Rough figures, taken from calculations and perturbed at random.

The transition level ε(0/−) measured down from the CBM obtained with approximate hybrid DFT (HSE06) for Te on Sb's site next to a vacancy of Ga in zinc-blende GaSb (F-43m) is 0.28 eV.
The approximate hybrid DFT (HSE06) transition level ε(+/0) measured down from the CBM for interstitial N in monoclinic HfO2 (P21/c) (remark: N_i can rearrange into a lower defect) is 3.2 eV.
At the approximate hybrid DFT (HSE06) level, the transition level ε(2+/0) measured down from the CBM for Si replacing Ga adjacent to H in an interstitial position in gallium nitride is about 1.2 eV.
The table lists the approximate hybrid DFT (HSE06) transition level ε(+/0) measured down from the CBM for Be replacing Ga adjacent to Li in an interstitial position in monoclinic gallium oxide as 3.3 eV.
In approximate hybrid DFT (HSE06), the transition level ε(3+/2+) measured down from the CBM associated with C replacing N adjacent to a missing N atom in sinoite (disilicon dinitride oxide) (remark: C_N–v_N can rearrange into a lower defect) is 6.56 eV.
Note on a missing Si atom in disilicon dinitride oxide (Cmc2_1) (remark: the host may rearrange around v_Si(-2); v_Si(-3) may not be converged; v_Si can rearrange into a lower defect): transition level ε(2−/3−) measured down from the CBM with approximate hybrid DFT (HSE06) is 3.33 eV.
For reference, the approximate hybrid DFT (HSE06) transition level ε(+/0) measured down from the CBM for a substitutional S impurity adjacent to a substitutional Sb impurity in silicon is about 0.02 eV.
